A fitted model's guesses for known or invented materials (not simulated directly):

CsHoTe2 (space group R-3m), neutral Te vacancy, Te-rich | ML-r2SCAN+rVV10 | energy of formation 4.41 eV
orthorhombic Sc$_8$CoAl$_2$ (space group No. 71), V$_\text{Al}^{×}$, Al-rich growth conditions | ML-DFT (r2SCAN) | energy of formation 2.74 eV
tetragonal LaAg$_2$O$_4$ (space group No. 88), V$_\text{Ag}^{×}$, Ag-rich growth conditions | ML-r2SCAN+U | energy of formation 3.09 eV
orthorhombic ordered BaTe$_{0.25}$S$_{0.75}$ (space group No. 65), V$_\text{Ba}^{×}$, Ba-rich growth conditions | ML-r2SCAN+rVV10 | energy of formation 6.83 eV